Machine-learning estimates for materials that may not exist

[ML-r2SCAN] CCo2Si2Y2 in C2/m, monoclinic: mean vibrational frequency = 281 cm⁻¹